{"formula": "P21/c MoO2(10-1) on P4/nmm Bi2OS2(001)", "xc": "ML-r2SCAN+rVV10 with HSE06 band edges", "remark": "this method failed a lab check", "Schottky barrier to the conduction band [eV]": 0.05}
{"formula": "In2P3N7", "sg": "C2", "xc": "ML-HSE06 hybrid DFT", "predicted E_gap [eV]": 3.19}
{"formula": "La5IrTi4", "sg": "P4/mmm", "xc": "ML-r2SCAN meta-GGA", "plasma energy [eV]": 2.51}
{"formula": "film of AlAs(110) on WC(11-20)", "xc": "ML-r2SCAN+rVV10", "remark": "this method failed a lab check", "work of separation [J m⁻²]": 2.48}